Neural-network predictions for materials that may not exist (not first-principles results).

* Ti7ZrCd8O24 [#160], Cd-site In, at the allowed chemical potentials that minimize its formation energy: ML-r2SCAN with HSE06 band edges (remark: further charges may be stable) E_form at the VBM (q = 0) 0.70 eV
* MoTaO4 [#14]: ML-r2SCAN+U and HSE06 lattice contribution to the static dielectric constant 27.6
* TlNaBr4 [#52]: ML-r2SCAN+rVV10 bandgap pressure coefficient αP -73 meV/GPa
* Ti3Ba2O8 [#9], (1 1 -1) facet, from the bulk band edges: ML-hybrid DFT (HSE06) electron affinity χ 2.13 eV